Machine-learning estimates, not calculations

{"formula": "alpha-quartz GeO₂", "sg": "P3₁21, trigonal", "case": "Ca–Ga complex (Ca_{Ge}–Ga_{Ge})", "xc": "ML-estimated HSE", "binding energy E_b ((Ca_{Ge}–Ga_{Ge})[0] formed from Ca_{Ge}[0] + Ga_{Ge}[0], isolated defects minus complex) [eV]": 1.6}
{"formula": "4H-SiC", "sg": "P63mc", "case": "Cd on C's site next to interstitial Cr", "xc": "surrogate HSE", "binding energy E_b (Fermi level at the conduction band minimum, isolated defects minus complex) [eV]": 0.92}